ML estimates for possibly hypothetical materials.

ML-HSE gives Ag2MgGeTe4 [I-4] a predicted electronic band gap of 1.1 eV. ML-HSE gives C₆H₁₀CdCl₄N₂ [P-1, #2] a predicted electronic band gap of 5.1 eV. ML-HSE predicts that La₂WO₅ [I4/m, #87] has a predicted electronic band gap of 1.6 eV. ML-HSE gives Ba₂PdAs₂ [C2/m, #12] a predicted electronic band gap of 0.0 eV. ML-HSE06+D3 gives RbAcSnS₄ [Pmc2₁, #26] a predicted electronic band gap of 2.7 eV. ML-HSE predicts that PtGeNi [Pbca, #61] has a predicted electronic band gap of 0.0 eV. ML-HSE predicts that MgGd₂O₄ [Cmce, #64] has a predicted electronic band gap of 4.7 eV. ML-DD-RSH-CAM with spin-orbit coupling predicts that HgAg₄Ge₂S₇ [Cc, #9] has a predicted electronic band gap of 2.1 eV.